Machine-learning estimates, not calculations

cubic sodium selenide (111) covered by monoclinic CuAl(001) was studied in ML-predicted r2SCAN+rVV10 (remark: this method failed a lab check: work of separation), where its separation work equals 0.76 J/m2. Within ML-predicted r2SCAN+rVV10, I41md NbP(103) on R-3m BaNiF6(10-10) (remark: this method failed a lab check: work of separation) is found to have a separation work of 1.51 J/m2. Within ML-predicted r2SCAN+rVV10, Pm-3n Nb3Sn(100) on P63/mmc Ru(10-10) is found to have a separation work of 4.83 J/m2. Within ML-predicted r2SCAN+rVV10, the cobalt aluminide (110)/palladium silicide (10−11) interface (remark: this method has passed no lab check, and failed one on pairs that react) is found to have an ideal work of separation (W_sep) of 3.1 J/m2. Within ML-predicted r2SCAN+rVV10, L12 VIr3(100) covered by cubic TiRu(100) is found to have a separation work of 5.91 J/m2. P63/mcm Zr5Si3(0001) on R-3m Sr2NBr(0001) was studied in ML-predicted r2SCAN+rVV10 (remark: this method failed a lab check: work of separation), where its separation work equals 0.96 J/m2. Within ML-predicted r2SCAN+rVV10, cubic cobalt chromite (110) covered by cubic FeNi3(110) (remark: this method failed a lab check: work of separation) is found to have a separation work of 1.8 J/m2. Within ML-predicted r2SCAN+rVV10, R-3m Ti8C5(0001) on R-3m RbDyO2(0001) (remark: this method failed a lab check: work of separation) is found to have a separation work of 0.47 J/m2. P-6m2 WC(11-20) on Fm-3m Pt(111) was studied in ML-predicted r2SCAN+rVV10, where its separation work equals 5.34 J/m2. I4/mcm Zr2Ni(101) on I4/mmm Sm2O2Te(101) was studied in ML-predicted r2SCAN+rVV10 (remark: this method failed a lab check: work of separation), where its separation work equals 2 J/m2. hexagonal Pm(0001) covered by cubic iron(110) was studied in ML-predicted r2SCAN+rVV10, where its separation work equals 3.4 J/m2. hexagonal Ru2B3(10-11) covered by cubic LaZn(100) was studied in ML-predicted r2SCAN+rVV10, where its separation work equals 3.27 J/m2. Within ML-predicted r2SCAN+rVV10, cubic magnesium selenide (100) covered by tetragonal cobalt distannide (110) (remark: this method failed a lab check: work of separation) is found to have a separation work of 0.41 J/m2. fcc aluminum(111) covered by hexagonal vanadium aluminum carbide (0001) was studied in ML-predicted r2SCAN+rVV10, where its separation work equals 4.99 J/m2. Within ML-predicted r2SCAN+rVV10, Pnma Pt2Ge3(201) on P4/mmm TaRu(110) is found to have a separation work of 3.7 J/m2. Within ML-predicted r2SCAN+rVV10, orthorhombic barium hydride (001) covered by AlB2-type ThNi2(0001) (remark: this method failed a lab check: work of separation) is found to have a separation work of 1.77 J/m2. Within ML-predicted r2SCAN+rVV10, hexagonal palladium silicide (11-21) covered by cubic ZrIr3(111) is found to have a separation work of 4.15 J/m2. Within ML-predicted r2SCAN+rVV10, the cobalt(0001)/Zr-terminated calcium zirconate (010) interface (remark: this method failed a lab check: a work of adhesion's change between two substrates) is found to have an ideal work of separation (W_sep) of 1.5 J/m2. rutile ruthenium dioxide (110) covered by cubic Pd3Sn(100) was studied in ML-predicted r2SCAN+rVV10, where its separation work equals 1.86 J/m2. cubic barium stannate (100) covered by tetragonal PaAs2(001) was studied in ML-predicted r2SCAN+rVV10 (remark: this method failed a lab check: work of separation), where its separation work equals 1.99 J/m2. Within ML-predicted r2SCAN+rVV10, P6/mmm NbB2(0001) on Fm-3m RbI(100) (remark: this method failed a lab check: work of separation) is found to have a separation work of 0.47 J/m2. Within ML-predicted r2SCAN+rVV10, P63/mmc Ti2AlC(0001) on Pm-3m SmRh(100) is found to have a separation work of 4.6 J/m2. tetragonal Nb3B2(110) covered by B2 TiRe(100) was studied in ML-predicted r2SCAN+rVV10, where its separation work equals 5.43 J/m2. orthorhombic hafnium monosilicide (210) covered by hexagonal nickel arsenide (10-10) was studied in ML-predicted r2SCAN+rVV10, where its separation work equals 1.9 J/m2. cubic lead sulfide (100) covered by cubic LuRh2(100) was studied in ML-predicted r2SCAN+rVV10 (remark: this method failed a lab check: work of separation), where its separation work equals 1.99 J/m2. Within ML-predicted r2SCAN+rVV10, tetragonal Y2BiO2(101) covered by fluorite-type praseodymium dihydride (110) is found to have a separation work of 1.18 J/m2. Within ML-predicted r2SCAN+rVV10, MAX-phase Zr2InN(0001) covered by orthorhombic cobalt monoboride (110) is found to have a separation work of 5.4 J/m2. tetragonal ditungsten boride (101) covered by antiperovskite Ti3InN(100) was studied in ML-predicted r2SCAN+rVV10, where its separation work equals 4.29 J/m2. Within ML-predicted r2SCAN+rVV10, the nickel(111)/osmium dioxide (101) interface (remark: this method has passed no lab check, and failed one on pairs that react) is found to have an ideal work of separation (W_sep) of 2.75 J/m2. Within ML-predicted r2SCAN+rVV10, cubic yttrium dodecaboride (110) covered by CsCl-type HoHg(110) is found to have a separation work of 3.21 J/m2. Within ML-predicted r2SCAN+rVV10, tetragonal pentamolybdenum trisilicide (100) covered by bcc lithium(100) is found to have a separation work of 2.35 J/m2. Within ML-predicted r2SCAN+rVV10, cubic scandium trialuminide (110) covered by cubic ZrRu(110) is found to have a separation work of 3.28 J/m2.